Estimated by a model fitted to DFT

ML-predicted HSE06 gives Nb on Hf's site next to a vacancy of O in HfO2 (space group Pca21) (remark: shallow levels aren't counted) a (2+/1+) charge transition level above the VBM of 3.59 eV.